Estimates for ideal, clean interfaces

Within surrogate r2SCAN+rVV10, Cu15Si4(100) (I-43d) deposited on Hf(10-10) (P6_3/mmc) is found to have a work per unit area to separate the interface into two free surfaces of 3.93 J/m^2.
Within surrogate r2SCAN+rVV10, I4/mmm HfH2(101) on Pnnm RuP2(010) (remark: this method failed a lab check: work of separation) is found to have a work per unit area to separate the interface into two free surfaces of 2.55 J/m^2.
P3121 GeO2(10-10) on R3m KBrO3(11-20) was studied in surrogate r2SCAN+rVV10, where its work per unit area to separate the interface into two free surfaces equals 1.11 J/m^2.
Within surrogate r2SCAN+rVV10, PtP2(110) (Pa-3) deposited on GaAs(110) (F-43m) is found to have a work per unit area to separate the interface into two free surfaces of 1.75 J/m^2.